Estimates, from a fitted model

Columns: ML-estimated volume per atom [Å³/atom]; ML-estimated Debye temperature [K]; ML-estimated formation enthalpy [eV/atom]
C5H16V2O10N2 = 8.77 371 -0.9
OsGaO = 12.46 364 -1.0
InPSe2O8 = 13.78 301 -1.6
Cs3Hf2I9 (P63/mmc) = 42.4 103 -1.4
Rb3CdGaSnAs4 = 30.9 185 -0.48
TlCrF3 = 14.67 281 -2.4
CaH4C3ClO2 = 11.46 337 -1.0
PtScTaO6 = 11.48 450 -2.5
Ge2S3 = 23.3 222 -0.42
H12Ga2C6S3Br6 = 16.87 166 -0.27
K3TlCl6 = 29.4 158 -1.7
ZnPS5 = 23.0 258 -0.45
KPt2Se3 (P-3m1) = 25.0 152 -0.63
C21.5O0.5S2Cl9 = 16.48 206 0.08
RbY2AlSi2O9 = 13.37 532 -3.5
AgH5C6SO4F2 = 11.31 233 -0.61
GaPH3FeO7 = 9.68 514 -1.8
SrCdFeF7 = 14.04 322 -3.0
ZrLi2TeS6 = 20.9 286 -1.1
PPt = 15.71 266 -0.57
Cs2S5O16 = 17.17 197 -1.6
BaEu2IrO6 = 14.14 330 -2.7
molybdenum tetrachloride (MoCl4) = 23.9 186 -1.0
CuMo2N8Sc = 12.69 436 -0.26
K2Mo3MnO11 = 16.61 277 -2.1
MnCu2H4S2O8 (P21/c) = 10.69 348 -1.2
K2CoAsO4F = 15.13 322 -2.0
NdSeBrO3 = 18.52 249 -2.2
CeWC2 = 13.77 359 -0.44
RbNdCdTe3 (Cmcm) = 36.5 144 -1.2
SnNi2W = 14.05 241 -0.09
Ba9Ru10S30 = 21.2 263 -1.2